{"compound": "Y2Ge2O7", "space_group": "C2/m", "system": "native O interstitial (O_{i})", "method": "ML-HSE", "remark": "further charges may be stable", "transition level above valence band (+1/0) [eV]": 1.46}
{"compound": "ScGeTaN4", "space_group": "Pm", "system": "substitutional Ru on the Sc site (RuSc)", "method": "ML-DD-RSH-CAM", "remark": "further charges may be stable", "transition level above valence band (+1/0) [eV]": 1.37}